Output of a DFT surrogate for real and hypothetical materials:

At the ML-r²SCAN+rVV10 level, non-crystalline niobium boron titanium oxide (B/(Nb+B+Ti) = 0.3, Ti/(Nb+B+Ti) = 0.27) (remark: a learned potential made the glass) shows an elastic modulus of 72 GPa.
According to ML-r²SCAN+rVV10, non-crystalline titanium zirconium silicon oxide (Ti₀.₄₇Zr₀.₄₂Si₀.₁₁O₂) (remark: a learned potential made the glass) has an elastic modulus of 122 GPa.
According to ML-r²SCAN+rVV10, non-crystalline indium germanium zinc oxide (Ge/(In+Ge+Zn) = 0.2, Zn/(In+Ge+Zn) = 0.18) (remark: a learned potential made the glass) has an elastic modulus of 99 GPa.
At the ML-r²SCAN+rVV10 level, non-crystalline SiAlON (19.9 at.% Si, 17.6 at.% Al, 55 at.% O and 7.5 at.% N) (remark: a learned potential made the glass) shows an elastic modulus of 115 GPa.
At the ML-r²SCAN+rVV10 level, non-crystalline magnesium tin boron oxide (Sn/(Mg+Sn+B) = 0.25, B/(Mg+Sn+B) = 0.07) (remark: a learned potential made the glass) shows an elastic modulus of 126 GPa.
At the ML-r²SCAN+rVV10 level, non-crystalline H-Si-Ca-O (30 at.% Si, 14 at.% Ca and 5 at.% O, balance H, 2.040 g/cm3) (remark: a learned potential made the glass) shows an elastic modulus of 57 GPa.
At the ML-r²SCAN+rVV10 level, non-crystalline Te-Si-Ge (37 at.% Si and 15 at.% Ge, balance Te) (remark: a learned potential made the glass) shows an elastic modulus of 29.9 GPa.
According to ML-r²SCAN+rVV10, non-crystalline TaC (atomic ratio Ta:C = 50:50, 1.772 g/cm3) (remark: a learned potential made the glass) has an elastic modulus of 161 GPa.
At the ML-r²SCAN+rVV10 level, non-crystalline YAlSiON (34.2 at.% Y, 7 at.% Al, 2.6 at.% Si, 34.2 at.% O and 21.9 at.% N) (remark: a learned potential made the glass) shows an elastic modulus of 115 GPa.
At the ML-r2SCAN meta-GGA level, a-Zr-Ni (37 at.% Ni, balance Zr) (remark: a learned potential made the glass; the modulus is about 15% above a fully relaxed glass's) shows an elastic modulus of 76 GPa.
According to ML-r²SCAN+rVV10, non-crystalline hafnium zirconium yttrium aluminum oxide (Zr/(Hf+Zr+Y+Al) = 0.17, Y/(Hf+Zr+Y+Al) = 0.1, Al/(Hf+Zr+Y+Al) = 0.09) (remark: a learned potential made the glass) has an elastic modulus of 145 GPa.
At the ML-r²SCAN+rVV10 level, non-crystalline silicon boron gallium oxide (B/(Si+B+Ga) = 0.25, Ga/(Si+B+Ga) = 0.24) (remark: a learned potential made the glass) shows an elastic modulus of 53 GPa.
According to ML-r²SCAN+rVV10, non-crystalline zirconium tantalum titanium oxide (Ta/(Zr+Ta+Ti) = 0.44, Ti/(Zr+Ta+Ti) = 0.09) (remark: a learned potential made the glass) has an elastic modulus of 114 GPa.
At the ML-r2SCAN meta-GGA level, amorphous Fe88B6Ni6 (remark: a learned potential made the glass; the modulus is about 15% above a fully relaxed glass's) shows an elastic modulus of 148 GPa.
According to ML-r²SCAN+rVV10, non-crystalline Se-S-Ge-Te (16 at.% S, 6 at.% Ge and 5 at.% Te, balance Se) (remark: a learned potential made the glass) has an elastic modulus of 11.9 GPa.
At the ML-r²SCAN+rVV10 level, amorphous In61Hf30Si9 oxynitride with 14% N (remark: a learned potential made the glass) shows an elastic modulus of 115 GPa.